Estimated by a model fitted to DFT

Fm-3m lithium hydride (100) on top of P63/mmc copper scandium oxide (11-20) by ML-estimated r²SCAN+rVV10 -> ideal work of separation (W_sep) 0.86 J m-2
Fm-3m hafnium nitride (100) on top of Im-3m iron (110) by ML-estimated r²SCAN+rVV10 -> ideal work of separation (W_sep) 2.91 J m-2
Cmcm zirconium disilicide (001) on top of P-4m2 Si3Ge (112) [diamond structure (110)] by ML-estimated r²SCAN+rVV10 (remark: this method failed a lab check: work of separation) -> ideal work of separation (W_sep) 1.95 J m-2
Pna21 lithium triborate (100) on top of I41/a strontium molybdate (112) by ML-estimated r²SCAN+rVV10 -> ideal work of separation (W_sep) 0.84 J m-2
gallium (010) coating on TiSi-terminated pentatitanium trisilicide (10−11) (Mn5Si3 structure) by ML-estimated r²SCAN+rVV10 (remark: this method has passed no lab check, and failed one on pairs that react) -> separation work 2.8 J m-2
Im-3m Cr(111) on Pm-3m TiRu(111) by ML-estimated r²SCAN+rVV10 -> ideal work of separation (W_sep) 5.77 J m-2
I4/m Ti5Se4 (100) on top of F-43m HoAuSn (110) by ML-estimated r²SCAN+rVV10 (remark: this method failed a lab check: work of separation) -> ideal work of separation (W_sep) 1.41 J m-2
P63/mmc lanthanum (0001) on top of Fm-3m lutetium nitride (100) by ML-estimated r²SCAN+rVV10 (remark: this method failed a lab check: work of separation) -> ideal work of separation (W_sep) 1.49 J m-2
P63/mmc rhenium (10-10) on top of Pnma rubidium tetrachlorozincate (011) by ML-estimated r²SCAN+rVV10 (remark: this method failed a lab check: work of separation) -> ideal work of separation (W_sep) 0.56 J m-2
P63/mmc beryllium (0001) on top of P-3m1 Sb2Te (0001) by ML-estimated r²SCAN+rVV10 -> ideal work of separation (W_sep) 0.68 J m-2
P63/mmc Ta3AlC2(0001) on R-3 SbI3(01-12) by ML-estimated r²SCAN+rVV10 (remark: this method failed a lab check: work of separation) -> ideal work of separation (W_sep) 2.29 J m-2
P-3m1 PtTe2(0001) on R-3m AgScO2(0001) by ML-estimated r²SCAN+rVV10 (remark: this method failed a lab check: work of separation) -> ideal work of separation (W_sep) 1.09 J m-2
Fm-3m barium magnesium tungstate (110) on top of Fd-3m cobalt(II,III) oxide (110) by ML-estimated r²SCAN+rVV10 -> ideal work of separation (W_sep) 1.56 J m-2
R-3m barium hexafluorotitanate (10-10) on top of P63mc cadmium selenide (11-20) by ML-estimated r²SCAN+rVV10 -> ideal work of separation (W_sep) 0.3 J m-2
Fm-3m copper (100) on top of Fm-3m lead selenide (111) by ML-estimated r²SCAN+rVV10 (remark: this method failed a lab check: work of separation) -> ideal work of separation (W_sep) 0.79 J m-2
I4/mcm Ta2Ni(110) on R-3c Cr2O3(0001) by ML-estimated r²SCAN+rVV10 (remark: this method failed a lab check: work of separation) -> ideal work of separation (W_sep) 4.55 J m-2